Task: estimate the ML-DFT-r2SCAN result for ZrTi2Ge [Cmcm].
Answer: rms Fermi velocity 2.88 ×10⁵ m/s

Q: What does ML-DFT-r2SCAN give for Ag₂Cu₄F₉ [C2/c, no. 15]?
A: The rms Fermi velocity is 0.82 ×10⁵ m/s.

Task: estimate the ML-DFT-r2SCAN result for Sr₂Ca₆Cl [Fm3̄m, no. 225].
Answer: rms Fermi velocity 3.60 ×10⁵ m/s

Task: estimate the ML-DFT-r2SCAN result for Eu₃AlFe₃Sn₂ [P6̄2m, no. 189].
Answer: rms Fermi velocity 1.71 ×10⁵ m/s

Q: What does ML-DFT-r2SCAN give for ZrTa₄NbCr₈Mo₄ [P1̄, no. 2]?
A: The rms Fermi velocity is 3.58 ×10⁵ m/s.

Task: estimate the ML-DFT-r2SCAN result for RhCo7 [P4/m].
Answer: rms Fermi velocity 4.66 ×10⁵ m/s

Q: What does ML-DFT-r2SCAN give for Rb4Y3Ag4O3 [R-3]?
A: The rms Fermi velocity is 3.85 ×10⁵ m/s.

Task: estimate the ML-DFT-r2SCAN result for Sr₃Pt₄In₄ [Immm, no. 71].
Answer: rms Fermi velocity 5.82 ×10⁵ m/s